ML-r²SCAN gives the (101̄) surface plane of Ni₅Nb intermetallic (C2/m) a specific surface energy of 2.56 J/m2.
ML-r²SCAN predicts that the (100) surface plane of strontium cadmium tungsten oxide Sr₂CdWO₆ (I4/m) has a specific surface energy of 1.02 J/m2.
ML-r²SCAN predicts that the (111) surface of Nb2ZnAl7 (Amm2) has a specific surface energy of 1.57 J/m2.
ML-DFT-LDA gives the (201̄) surface plane of gallium zirconium carbide GaZr₆C₃ (P2₁/m) a specific surface energy of 1.91 J/m2.
ML-r²SCAN predicts that the (102) surface plane of ordered Mg₂.₅Zn₀.₅Cu₂ (P4/mmm) has a specific surface energy of 1.08 J/m2.
ML-r²SCAN predicts that the (001) surface plane of V₃SiB₆O₁₂NI (I4̄c2) has a specific surface energy of 0.65 J/m2.
ML-r2SCAN+rVV10 predicts that the (011̄1) surface plane of HgBS (P3̄m1) has a specific surface energy of 0.49 J/m2.
ML-r²SCAN predicts that the (110) surface plane of Co₅Ir₈ intermetallic (P4/mmm) has a specific surface energy of 2.51 J/m2.